Mo3Sn (space group P4/nmm, tetragonal), Sn–Mo antisite pair, charge: 0
functional: ML-r²SCAN
close anti-site pair energy: 2.33 eV